ML-r2SCAN gives V3Cr on amorphous Al2O3 with 2 O/nm² between them (remark: a learned potential made the glass) a unrelaxed work of separation of 2.67 J/m².
ML-r2SCAN gives the crystalline HfNbC2/a-HfO2 interface (remark: a learned potential made the glass) a unrelaxed work of separation of 1.90 J/m².
ML-r2SCAN gives the Re3W/a-HfO2 interface (remark: a learned potential made the glass) a unrelaxed work of separation of 2.85 J/m².
ML-r2SCAN gives the largely disordered NiZr/a-HfO2 interface, with 2 interfacial O atoms per nm² (remark: a learned potential made the glass) a unrelaxed work of separation of 3.89 J/m².
ML-r2SCAN gives the Ta3Rh/a-HfO2 interface (remark: a learned potential made the glass) a unrelaxed work of separation of 3.20 J/m².
ML-r2SCAN gives the largely disordered Pb/a-SiO2 interface (remark: a learned potential made the glass) a unrelaxed work of separation of 0.10 J/m².
ML-r2SCAN predicts that the NiRe/a-SiO2 interface (remark: a learned potential made the glass) has a unrelaxed work of separation of 0.80 J/m².
ML-r2SCAN predicts that the Ag3Al/a-Al2O3 interface, with 2 interfacial O atoms per nm² (remark: a learned potential made the glass) has a unrelaxed work of separation of 2.17 J/m².
ML-r2SCAN gives the TcW/a-SiO2 interface (remark: a learned potential made the glass) a unrelaxed work of separation of 1.61 J/m².
ML-r2SCAN gives the W3Mo/a-ZrO2 interface, with 2 interfacial O atoms per nm² (remark: a learned potential made the glass) a unrelaxed work of separation of 3.27 J/m².
ML-r2SCAN gives the N3Bi/a-Al2O3 interface (remark: a learned potential made the glass) a unrelaxed work of separation of 1.03 J/m².
ML-r2SCAN gives ZrTi on amorphous HfO2 (remark: a learned potential made the glass) a unrelaxed work of separation of 4.01 J/m².
ML-r2SCAN predicts that the Y3Ru/a-HfO2 interface, with 4.5 interfacial O atoms per nm² (remark: a learned potential made the glass) has a unrelaxed work of separation of 3.67 J/m².
ML-r2SCAN gives the crystalline HfTaC2/a-HfO2 interface (remark: a learned potential made the glass) a unrelaxed work of separation of 2.04 J/m².
ML-r2SCAN predicts that the largely disordered Tc3Zr/a-ZrO2 interface (remark: a learned potential made the glass) has a unrelaxed work of separation of 3.77 J/m².
ML-r2SCAN predicts that the Fe3Y/a-SiO2 interface (remark: a learned potential made the glass) has a unrelaxed work of separation of 2.39 J/m².
ML-r2SCAN gives the crystalline WZrC2/a-Al2O3 interface (remark: a learned potential made the glass) a unrelaxed work of separation of 1.44 J/m².
ML-r2SCAN gives the Pt3Co/a-SiO2 interface (remark: a learned potential made the glass) a unrelaxed work of separation of 0.49 J/m².
ML-r2SCAN gives the MoLa/a-Al2O3 interface (remark: a learned potential made the glass) a unrelaxed work of separation of 2.59 J/m².
ML-r2SCAN gives the CuMo/a-SiO2 interface (remark: a learned potential made the glass) a unrelaxed work of separation of 0.72 J/m².
ML-r2SCAN gives crystalline Tc3Al on amorphous HfO2 (remark: a learned potential made the glass) a unrelaxed work of separation of 2.01 J/m².
ML-r2SCAN predicts that the crystalline W3Al/a-Al2O3 interface (remark: a learned potential made the glass) has a unrelaxed work of separation of 2.42 J/m².
ML-r2SCAN predicts that crystalline YZrN2 on amorphous Al2O3 (remark: a learned potential made the glass) has a unrelaxed work of separation of 1.92 J/m².
ML-r2SCAN gives the AuTi/a-HfO2 interface (remark: a learned potential made the glass) a unrelaxed work of separation of 2.90 J/m².